crystal & symmetry & functional & result \\
\hline
GdFeGeO$_4$ & Imma & ML-r2SCAN+U shifted to the HSE06 gap & direct optical absorption coefficient α at λ = 589 nm 1.1 per μm \\
Li$_3$CdSbS$_5$ & Pmn2$_1$ & ML-r2SCAN+rVV10 & cohesive energy (E$_{coh}$) 3.36 eV per atom \\